Learned estimates of DFT results for known or invented materials:

With ML-r2SCAN+rVV10, we obtain for glassy tin silicon indium oxide (Si/(Sn+Si+In) = 0.29, In/(Sn+Si+In) = 0.26) (remark: a learned potential made the glass) a formation energy per atom of -2.09 eV atom⁻¹. With ML-r2SCAN meta-GGA, we obtain for amorphous W51B27Ta14Si8 (remark: a learned potential made the glass) a formation energy per atom of 0.00 eV atom⁻¹. With ML-r2SCAN+rVV10, we obtain for amorphous Zr21S49Te30 (remark: a learned potential made the glass) a formation energy per atom of -0.68 eV atom⁻¹. With ML-r2SCAN+rVV10, we obtain for glassy Mg-S-Ga-P (35 at.% S, 14 at.% Ga and 11 at.% P, balance Mg) (remark: a learned potential made the glass) a formation energy per atom of -1.11 eV atom⁻¹. With ML-r2SCAN+rVV10, we obtain for amorphous As25Sb35Hf40 (remark: a learned potential made the glass) a formation energy per atom of -0.51 eV atom⁻¹. With ML-r2SCAN+rVV10, we obtain for glassy hafnium silicon lanthanum oxide (Si/(Hf+Si+La) = 0.19, La/(Hf+Si+La) = 0.11) (remark: a learned potential made the glass) a formation energy per atom of -3.59 eV atom⁻¹. With ML-r2SCAN+rVV10, we obtain for glassy Se-Sb-S (36 at.% Sb and 27 at.% S, balance Se) (remark: a learned potential made the glass) a formation energy per atom of -0.17 eV atom⁻¹. Calculations on glassy aluminum tantalum yttrium oxide (Ta/(Al+Ta+Y) = 0.26, Y/(Al+Ta+Y) = 0.19) with ML-r2SCAN+rVV10 (remark: a learned potential made the glass) yield a formation energy per atom of -3.29 eV atom⁻¹. With ML-r2SCAN+rVV10, we obtain for glassy SiC (atomic ratio Si:C = 39:61, density 3.318 g/cm³) (remark: a learned potential made the glass) a formation energy per atom of 0.35 eV atom⁻¹. With ML-r2SCAN+rVV10, we obtain for glassy titanium tantalum lanthanum oxide (Ta/(Ti+Ta+La) = 0.28, La/(Ti+Ta+La) = 0.17) (remark: a learned potential made the glass) a formation energy per atom of -3.33 eV atom⁻¹. Calculations on melt-quenched amorphous Fe-Nb-Bi (12 at.% Nb and 6 at.% Bi, balance Fe) with ML-r2SCAN meta-GGA (remark: a learned potential made the glass) yield a formation energy per atom of 0.18 eV atom⁻¹. With ML-r2SCAN+rVV10, we obtain for amorphous Si62K38 oxide (remark: a learned potential made the glass) a formation energy per atom of -2.81 eV atom⁻¹. Calculations on amorphous B69Ir17Mo9Li5 oxide with ML-r2SCAN+rVV10 (remark: a learned potential made the glass) yield a formation energy per atom of -2.29 eV atom⁻¹. Calculations on melt-quenched amorphous Co-W (22 at.% W, balance Co) with ML-r2SCAN meta-GGA (remark: a learned potential made the glass) yield a formation energy per atom of 0.23 eV atom⁻¹. Calculations on glassy SiLaAlON (14.4 at.% Si, 12.5 at.% La, 11 at.% Al, 57.7 at.% O and 4.3 at.% N) with ML-r2SCAN+rVV10 (remark: a learned potential made the glass) yield a formation energy per atom of -3.20 eV atom⁻¹. Calculations on melt-quenched amorphous Fe-B-Zr-Pa (20 at.% B, 10 at.% Zr and 3 at.% Pa, balance Fe) with ML-r2SCAN meta-GGA (remark: a learned potential made the glass) yield a formation energy per atom of -0.01 eV atom⁻¹. Calculations on melt-quenched amorphous Fe-B-Co (10 at.% B and 4 at.% Co, balance Fe) with ML-r2SCAN meta-GGA (remark: a learned potential made the glass) yield a formation energy per atom of 0.08 eV atom⁻¹. Calculations on glassy IGZO (Zn:Ga:In = 71:16:13) with ML-r2SCAN+rVV10 (remark: a learned potential made the glass) yield a formation energy per atom of -1.66 eV atom⁻¹. Calculations on glassy SiAlON (25.8 at.% Si, 10 at.% Al, 59 at.% O and 5.1 at.% N) with ML-r2SCAN+rVV10 (remark: a learned potential made the glass) yield a formation energy per atom of -2.82 eV atom⁻¹. Calculations on glassy hafnium tantalum aluminum oxide (Ta/(Hf+Ta+Al) = 0.19, Al/(Hf+Ta+Al) = 0.16) with ML-r2SCAN+rVV10 (remark: a learned potential made the glass) yield a formation energy per atom of -3.51 eV atom⁻¹. Calculations on glassy Se-Ge (13 at.% Ge, balance Se) with ML-r2SCAN+rVV10 (remark: a learned potential made the glass) yield a formation energy per atom of -0.02 eV atom⁻¹. With ML-r2SCAN+rVV10, we obtain for amorphous As17Se41Te42 (remark: a learned potential made the glass) a formation energy per atom of 0.07 eV atom⁻¹. Calculations on glassy S-Sn-Se (32 at.% Sn and 21 at.% Se, balance S) with ML-r2SCAN+rVV10 (remark: a learned potential made the glass) yield a formation energy per atom of -0.28 eV atom⁻¹. With ML-r2SCAN+rVV10, we obtain for glassy strontium lanthanum zirconium hafnium oxide (La/(Sr+La+Zr+Hf) = 0.34, Zr/(Sr+La+Zr+Hf) = 0.14, Hf/(Sr+La+Zr+Hf) = 0.09) (remark: a learned potential made the glass) a formation energy per atom of -3.46 eV atom⁻¹. With ML-r2SCAN meta-GGA, we obtain for glassy B-Co (49 at.% Co, balance B) (remark: a learned potential made the glass) a formation energy per atom of -0.08 eV atom⁻¹. With ML-r2SCAN+rVV10, we obtain for glassy Se-Te-Ge (41 at.% Te and 18 at.% Ge, balance Se) (remark: a learned potential made the glass) a formation energy per atom of -0.04 eV atom⁻¹. With ML-r2SCAN+rVV10, we obtain for glassy zirconium lanthanum boron oxide (Zr₀.₇₆La₀.₁₆B₀.₀₈O₁.₈₈) (remark: a learned potential made the glass) a formation energy per atom of -3.62 eV atom⁻¹. Calculations on amorphous Al55Sr23Hf12La10 oxide with ML-r2SCAN+rVV10 (remark: a learned potential made the glass) yield a formation energy per atom of -3.38 eV atom⁻¹. With ML-r2SCAN+rVV10, we obtain for glassy SiLaON (22 at.% Si, 19.5 at.% La, 29.3 at.% O and 29.3 at.% N) (remark: a learned potential made the glass) a formation energy per atom of -2.40 eV atom⁻¹. Calculations on amorphous Ti67Al33 oxide with ML-r2SCAN+rVV10 (remark: a learned potential made the glass) yield a formation energy per atom of -3.27 eV atom⁻¹. Calculations on glassy aluminum lead silicon oxide (Pb/(Al+Pb+Si) = 0.31, Si/(Al+Pb+Si) = 0.14) with ML-r2SCAN+rVV10 (remark: a learned potential made the glass) yield a formation energy per atom of -2.68 eV atom⁻¹. Calculations on glassy zirconium hafnium tantalum oxide (Hf/(Zr+Hf+Ta) = 0.35, Ta/(Zr+Hf+Ta) = 0.16) with ML-r2SCAN+rVV10 (remark: a learned potential made the glass) yield a formation energy per atom of -3.58 eV atom⁻¹.